These calculated values have been blurred a little, so none is exact

β-Ga2O3, sulfur-vacancy pair (S(O)–V(O))
functional: approximate HSE06
transition level above valence band (+4/+2): 1.28 eV

o-HfO2 (Pca21, orthorhombic), silicon-tantalum pair (Si(Hf)–Ta(Hf))
functional: approximate HSE06
remark: some electrons of Si_Hf–Ta_Hf(-6) may be the host's own; Si_Hf–Ta_Hf(-6) may not be converged; some electrons of Si_Hf–Ta_Hf(-7) may be the host's own; Si_Hf–Ta_Hf(-7) may not be converged; the host may rearrange around Si_Hf–Ta_Hf(-6)
transition level above valence band (-6/-7): 5.75 eV